B36Sc2Ti [Cmc2_1] was studied in ML-r2SCAN+rVV10, where its bulk modulus B equals 220 GPa.
TlCd3TiTa3O14 [R-3m] was studied in ML-r2SCAN+rVV10, where its bulk modulus B equals 188 GPa.